crystal	theory	free energy of segregation to grain boundaries [eV]
Ga in an hcp Co matrix (T = 600 K)	ML-r2SCAN	-0.2
C in W at 900 K	ML-r2SCAN	-2.8